formula, symmetry, method, mean electron mass [electron masses]
Ba3GdScS6, R-3c, ML-r²SCAN+rVV10, 1.80
SrCaBiSbO6, P222, ML-DFT (r2SCAN), 0.59